Read every value below as a machine-learned estimate of what the stated method would give, not as a calculation or measurement. Some random noise has been added.

Density functional theory with ML-estimated r2SCAN puts the bulk-to-interface transfer energy (dopant energy at the best interface site minus that in the semiconductor) for a single Ru interstitial where LaGa2 meets Si(110) (remark: an idealized interface) at about -2.5 eV.
The ML-estimated HSE06 prediction for the defect binding energy (pair and separate parts all uncharged, positive means bound) of zinc-blende ZnS containing Ti at an interstitial site and a single Hf atom replacing Zn as nearest neighbours is 1.0 eV.
Note on Au(001) in contact with ReB2(10-10) (rhenium diboride structure) across an interface containing C at an areal density of 12.3 nm^-2 (remark: this method has passed no lab check, and failed one on pairs that react): work of separation (relaxed, with the impurity staying on whichever surface gives the lower energy) with ML-estimated r2SCAN+rVV10 is 1.3 J/m2.
At the ML-estimated HSE06 level, the binding energy (separated minus paired, all defects neutral) for a vacant N site with substitutional Zn on the B site as its nearest neighbour in cubic BN is 5.9 eV.
Within ML-estimated HSE06, the neutral-pair binding energy (positive when the pair is more stable than its separate neutral parts) for a complex of a single O atom replacing S and an adsorbed Ag atom at nearest-neighbour separation in monolayer MoS2 comes to 0.87 eV.
The entry for quartz-type GeO2 containing N substituting for O and an interstitial Li atom as nearest neighbours records the ML-estimated HSE06 binding energy (energy released when two neutral defects form a neutral pair) as 3.57 eV.
Property: defect-defect binding energy; system: zinc-blende CdTe in which a vacant Cd site has captured interstitial Pt (remark: all defects neutral); ML-estimated HSE06 value: about 2.4 eV.
For a system consisting of the S-on-N substitution and a single Au interstitial in adjacent positions in the GaN lattice, the ML-estimated HSE06 binding energy (energy released when two neutral defects form a neutral pair) is about 1.37 eV.
The short answer is that the ML-estimated HSE06 neutral-state binding energy for the nearest-neighbour configuration of interstitial H and substitutional La on the Ga site in GaP is about 1.4 eV.
Checked the ML-estimated HSE06 pair binding strength (energy by which the neutral pair lies below its separate neutral constituents) for the nearest-neighbour pair of one Sr atom in place of a host Ge atom and a substitutional Sr atom in germanium and got about 2.18 eV.
Result for In(101) on LiNbO3(11-20) (lithium niobate structure) with an amount of B equivalent to 1.06 ML between them (remark: not checked against measurements), ML-estimated r2SCAN level, relaxed separation work (lower of the values for leaving the impurity on the film or on the substrate): 0.32 J/m².
What does ML-estimated r2SCAN give for the interfacial segregation energy (energy at the preferred interface site, taking the semiconductor interior as zero) of substitutional N on the Si site at the Si(110) face beneath a layer of HfZn2 (remark: an idealized interface)? -2.9 eV.
If you need the neutral binding energy (referenced to the two isolated neutral defects, positive if pairing is favoured) for the W_Ge substitutional defect immediately neighbouring O substituting for Si in SiGe, ordered as zinc blende (the real alloy is random), ML-estimated HSE06 gives 2.96 eV.
Going by ML-estimated HSE06, the pairwise binding energy for the first-neighbour pair formed by one Te atom in place of a host O atom and substitutional N on the O site in Hf0.5Zr0.5O2 in hafnia's polar orthorhombic form, with Hf and Zr in alternate (001) planes (remark: all defects neutral) should be 1.35 eV.
Question: For an interface between YGe (CrB type) and Si(111) containing vanadium at an interstitial site (remark: an idealized interface), what is the minimum segregation energy (interface minus semiconductor interior, at the most favourable site) in ML-estimated r2SCAN? Answer: about -1.6 eV.
The predicted binding energy (energy released when two neutral defects form a neutral pair) for substitutional B on the Ti site as a nearest neighbour of Fe substituting for Ti in TiO2 (P42/mnm), using ML-estimated HSE06, is about 0.4 eV.
